Approximate values from a learned model for known or invented materials (not simulated directly):

K₄PSb₃Se₁₆Sr₄ (P1, #1) / ML-HSE06 hybrid DFT / optical permittivity ε_opt: 5.21
S₂Si (I-42d, #122), Cl_S / ML-r²SCAN with HSE06 band edges (remark: further charges may be stable) / acceptor ionization energy (0/-1): 3.10 eV